Estimated by a model fitted to DFT

When cubic Ir₂P(100) with a tetragonal Ta₂Ni(211) overlayer is calculated with ML-estimated r2SCAN+rVV10, the W_sep is 6.82 J/m².

We ran ML-estimated r2SCAN+rVV10 on rhombohedral TiNb₃O₆(101̄1) with a monoclinic Ga₂Se₃(010) overlayer and found that its W_sep is 0.96 J/m².

When hexagonal Ti(101̄1) with a tetragonal FePt(001) overlayer is calculated with ML-estimated r2SCAN+rVV10, the W_sep is 6.22 J/m².

We ran ML-estimated r2SCAN+rVV10 on rhombohedral RbErS₂(101̄4) with a tetragonal CdZnTe₂(112) [zincblende (110)] overlayer and found that its W_sep is 0.4 J/m².

We ran ML-estimated r2SCAN+rVV10 on cubic Gd₂Ti₂O₇(110) with a hexagonal Ti₅Si₃(101̄0) overlayer (remark: this method failed a lab check: work of separation) and found that its W_sep is 2.33 J/m².

When tetragonal InGaSb₂(100) [zincblende (110)] with an orthorhombic SrIn₂O₄(100) overlayer is calculated with ML-estimated r2SCAN+rVV10, the W_sep is 1.05 J/m².

We ran ML-estimated r2SCAN+rVV10 on Pnma FeB(210) on P-6m2 WC(10-10) and found that its W_sep is 4.03 J/m².

We ran ML-estimated r2SCAN+rVV10 on R-3m PdCoO2(0001) on P41212 SiO2(101) (remark: this method failed a lab check: work of separation) and found that its W_sep is 2.77 J/m².

When cubic BP(110) with a trigonal HfS₂(0001) overlayer is calculated with ML-estimated r2SCAN+rVV10, the W_sep is 0.28 J/m².

When monoclinic BaBiO₃(101̄) with a cubic CoGa(110) overlayer is calculated with ML-estimated r2SCAN+rVV10 (remark: this method failed a lab check: work of separation), the W_sep is 2 J/m².

When tetragonal CuAlTe₂(110) with a hexagonal Ti₃Al(101̄0) overlayer is calculated with ML-estimated r2SCAN+rVV10 (remark: this method failed a lab check: work of separation), the W_sep is 2.17 J/m².

We ran ML-estimated r2SCAN+rVV10 on rhombohedral AlF₃(011̄2) with an orthorhombic Nb₂C(100) overlayer (remark: this method failed a lab check: work of separation) and found that its W_sep is 1.1 J/m².